* GdFeO3 (R3c): ML-PBEsol+U static dielectric constant κ 29.4
* ZnGaVF6 (C2): ML-r2SCAN+U and HSE06 static dielectric constant κ 12.9
* Zn2BeTe3 (Cmc21): ML-r2SCAN and r2SCAN+rVV10 static dielectric constant κ 9.6
* Ba2CaSi2O6 (R-3m): ML-r2SCAN and HSE06 static dielectric constant κ 13.1